Predictions of a model fitted to DFT for possibly hypothetical materials (not first-principles results).

Calculations on an aluminum antimonide/GaAs₁₋ₓSbₓ (x = 0.25) heterostructure, coherently strained to (110)-oriented Ge with ML-HSE06+SOC (remark: this method failed a lab check) yield a ΔE_c (GaAs₀.₇₅Sb₀.₂₅ relative to AlSb) of 0.3 eV.

Calculations on a mercury telluride/In₀.₀₆₂₅Al₀.₃₁₂₅Ga₀.₆₂₅As₀.₁₂₅Sb₀.₈₇₅ heterostructure, coherently strained to (001)-oriented CdTe with ML-HSE06+SOC (remark: this method failed a lab check) yield a ΔE_c (In₀.₀₆₂₅Al₀.₃₁₂₅Ga₀.₆₂₅As₀.₁₂₅Sb₀.₈₇₅ relative to HgTe) of 0.6 eV.

With ML-HSE06+SOC, we obtain for InP/In0.5Al0.3125Ga0.1875As on InP(110) (remark: this method failed a lab check) a ΔE_c (In₀.₅Al₀.₃₁₂₅Ga₀.₁₈₇₅As relative to InP) of 0.0 eV.

Calculations on an In₀.₁₂₅Ga₀.₈₇₅As₀.₆₂₅P₀.₃₇₅/GaAs₁₋ₓPₓ (x = 0.875) heterostructure, coherently strained to (001)-oriented In₀.₁₂₅Ga₀.₈₇₅As with ML-HSE06+SOC (remark: this method failed a lab check) yield a ΔE_c (GaAs₀.₁₂₅P₀.₈₇₅ relative to In₀.₁₂₅Ga₀.₈₇₅As₀.₆₂₅P₀.₃₇₅) of 0.0 eV.

Calculations on an InₓAl₁₋ₓP (x = 0.5625)/Al₀.₇₅Ga₀.₂₅As₀.₆₂₅P₀.₃₇₅ heterostructure, coherently strained to (110)-oriented In₀.₁₈₇₅Ga₀.₈₁₂₅As with ML-HSE06+SOC (remark: this method failed a lab check) yield a ΔE_c (Al₀.₇₅Ga₀.₂₅As₀.₆₂₅P₀.₃₇₅ relative to In₀.₅₆₂₅Al₀.₄₃₇₅P) of -0.1 eV.

With ML-HSE06+SOC, we obtain for an In₀.₆₂₅Ga₀.₃₇₅As₀.₇₅Sb₀.₂₅/AlAs₁₋ₓSbₓ (x = 0.8125) heterostructure, coherently strained to (110)-oriented GaAs (remark: this method failed a lab check) a ΔE_c (AlAs₀.₁₈₇₅Sb₀.₈₁₂₅ relative to In₀.₆₂₅Ga₀.₃₇₅As₀.₇₅Sb₀.₂₅) of 0.3 eV.

With ML-HSE06+SOC, we obtain for a Hg₀.₃₁₂₅Mg₀.₆₈₇₅S₀.₅₆₂₅Te₀.₄₃₇₅/MgS₀.₂₅Se₀.₄₃₇₅Te₀.₃₁₂₅ heterostructure, coherently strained to (110)-oriented InP (remark: this method failed a lab check) a ΔE_c (MgS₀.₂₅Se₀.₄₃₇₅Te₀.₃₁₂₅ relative to Hg₀.₃₁₂₅Mg₀.₆₈₇₅S₀.₅₆₂₅Te₀.₄₃₇₅) of 0.8 eV.

With ML-HSE06+SOC, we obtain for an InₓGa₁₋ₓSb (x = 0.4375)/AlₓGa₁₋ₓP (x = 0.125) heterostructure, coherently strained to (001)-oriented GaSb (remark: this method failed a lab check) a ΔE_c (Al₀.₁₂₅Ga₀.₈₇₅P relative to In₀.₄₃₇₅Ga₀.₅₆₂₅Sb) of -0.4 eV.